Estimated by a model fitted to DFT

With ML-estimated r2SCAN+rVV10, we obtain for LiTl(111) on a CaMg₂Sb₂(0001) substrate (remark: this method failed a lab check: work of separation) a work per unit area to separate the interface into two free surfaces of 1.13 J/m².
With ML-estimated r2SCAN+rVV10, we obtain for Cd(0001)/BaF₂(110) (remark: this method failed a lab check: a work of adhesion's change between two substrates) a reversible work per unit area to separate the interface into two free surfaces of 0.38 J/m².
Calculations on P63/mmc Re(10-11) on Fd-3m LuIr2(100) with ML-estimated r2SCAN+rVV10 yield a work per unit area to separate the interface into two free surfaces of 4.8 J/m².
With ML-estimated r2SCAN+rVV10, we obtain for MgSiAs₂(001) on a Ba₂ZrO₄(001) substrate a work per unit area to separate the interface into two free surfaces of 1.03 J/m².
Calculations on BaNb₄O₆(001) on a NbFeSb(100) substrate with ML-estimated r2SCAN+rVV10 (remark: this method failed a lab check: work of separation) yield a work per unit area to separate the interface into two free surfaces of 1.7 J/m².
Calculations on WSi₂(001) on a HfSi(210) substrate with ML-estimated r2SCAN+rVV10 yield a work per unit area to separate the interface into two free surfaces of 2.79 J/m².
With ML-estimated r2SCAN+rVV10, we obtain for Hf(0001) on WSi-ended W5Si3(110) (W5Si3 structure) (remark: this method has passed no lab check, and failed one on pairs that react) a reversible work per unit area to separate the interface into two free surfaces of 4.4 J/m².
With ML-estimated r2SCAN+rVV10, we obtain for P63/mmc AuSn(0001) on Fm-3m ThN(100) a work per unit area to separate the interface into two free surfaces of 2.29 J/m².
Calculations on NiSi₂(110) on a NaCl(100) substrate with ML-estimated r2SCAN+rVV10 (remark: this method failed a lab check: work of separation) yield a work per unit area to separate the interface into two free surfaces of 0.27 J/m².
Calculations on P63/mcm Ti5Si3(0001) on P63/mmc BaAgP(0001) with ML-estimated r2SCAN+rVV10 (remark: this method failed a lab check: work of separation) yield a work per unit area to separate the interface into two free surfaces of 1.72 J/m².
Calculations on Cu(001) on Ga2O3(0001) (corundum structure) with ML-estimated r2SCAN+rVV10 (remark: this method failed a lab check: a work of adhesion's change between two substrates) yield a reversible work per unit area to separate the interface into two free surfaces of 1.43 J/m².
Calculations on Na(100) on a SiC₂N₄(100) substrate with ML-estimated r2SCAN+rVV10 (remark: this method failed a lab check: work of separation) yield a work per unit area to separate the interface into two free surfaces of 0.95 J/m².
Calculations on I4/mcm Hf2Si(101) on C2/m Ta2Te3(20-1) with ML-estimated r2SCAN+rVV10 yield a work per unit area to separate the interface into two free surfaces of 1.36 J/m².
Calculations on Bi₄Se₃(0001) on an AlSb(111)B substrate with ML-estimated r2SCAN+rVV10 (remark: this method failed a lab check: work of separation) yield a work per unit area to separate the interface into two free surfaces of 0.48 J/m².
With ML-estimated r2SCAN+rVV10, we obtain for PtCoO₂(0001) on a WSi₂(101) substrate a work per unit area to separate the interface into two free surfaces of 5.82 J/m².
Calculations on TmAu(110) on a PtAl(100) substrate with ML-estimated r2SCAN+rVV10 yield a work per unit area to separate the interface into two free surfaces of 2.85 J/m².